Machine-learning estimates, not calculations

[ML-estimated r²SCAN+rVV10] Fm-3m NaF(100) on I-42m Cu2HgSiTe4(001): work of interfacial separation = 0.3 J/m^2
[ML-estimated r²SCAN+rVV10] TmIn3(100) (Pm-3m) on top of ScPtSb(110) (F-43m) (remark: this method failed a lab check: work of separation): work of interfacial separation = 1.92 J/m^2
[ML-estimated r²SCAN+rVV10] ScRh3(111) (Pm-3m) on top of ScAl3(111) (Pm-3m): work of interfacial separation = 4.62 J/m^2
[ML-estimated r²SCAN+rVV10] Ru2B3(10-12) (P63/mmc) on top of ScPd3(100) (Pm-3m): work of interfacial separation = 4.06 J/m^2
[ML-estimated r²SCAN+rVV10] Pmmn Ag3Sn(001) on I4/m Zr5Te4(110): work of interfacial separation = 1.05 J/m^2
[ML-estimated r²SCAN+rVV10] PdCoO2(01-12) (R-3m) on top of BaSnO3(100) (Pm-3m) (remark: this method failed a lab check: work of separation): work of interfacial separation = 2.08 J/m^2
[ML-estimated r²SCAN+rVV10] Ag(001) on 4H-type SiC(10−10) (remark: this method failed its lab check): work of separation (WoS) = 2.12 J/m^2
[ML-estimated r²SCAN+rVV10] Fm-3m LaS(100) on C2/m CuAl(001): work of interfacial separation = 1.78 J/m^2
[ML-estimated r²SCAN+rVV10] ZrB2(10-11) (P6/mmm) on top of GaS(0001) (P63/mmc) (remark: this method failed a lab check: work of separation): work of interfacial separation = 0.57 J/m^2
[ML-estimated r²SCAN+rVV10] ScAl3(100) (Pm-3m) on top of CaTe(100) (Fm-3m) (remark: this method failed a lab check: work of separation): work of interfacial separation = 0.52 J/m^2
[ML-estimated r²SCAN+rVV10] NiSi(111) (Pnma) on top of NaI(110) (Fm-3m) (remark: this method failed a lab check: work of separation): work of interfacial separation = 0.62 J/m^2
[ML-estimated r²SCAN+rVV10] Ag(111) on WO3(001) (monoclinic tungsten trioxide structure) (remark: this method failed a lab check: a work of adhesion's change between two substrates): work of separation (WoS) = 0.66 J/m^2
[ML-estimated r²SCAN+rVV10] LiZn(111) (Fd-3m) on top of ScAl3(111) (Pm-3m): work of interfacial separation = 1.51 J/m^2
[ML-estimated r²SCAN+rVV10] Gd3BiO3(20-1) (C2/m) on top of La2O2Se(0001) (P-3m1): work of interfacial separation = 1.45 J/m^2
[ML-estimated r²SCAN+rVV10] Ce(001) on Zr-ended CaZrO3(010) (remark: this method failed a lab check: a work of adhesion's change between two substrates): work of separation (WoS) = 1.73 J/m^2
[ML-estimated r²SCAN+rVV10] ZrGeTe4(010) (Cmc21) on top of InGaP2(100) (P-4m2) [zincblende (110)]: work of interfacial separation = 0.42 J/m^2